Estimated by a model fitted to DFT

| Crystal | Space group | System | Theory | Remark | Result |
|---|---|---|---|---|---|
| HfO2 | Pca21 | Si on Hf's site next to interstitial vanadium (V, which isn't a vacancy) | ML-HSE06 | shallow levels aren't counted | (+3/+4) defect level above the top of the valence band 0.37 eV |
| 4H-SiC | No. 186 | Pd_{Si}-Sc_{C} associate | ML-predicted HSE06 | shallow levels aren't counted | (−2/−1) defect level above the top of the valence band 2.65 eV |
| monoclinic ZrO2 | - | Hf_{Zr}-W_{Zr} associate | ML-estimated HSE06 | shallow levels aren't counted | (−1/0) defect level above the top of the valence band 4.83 eV |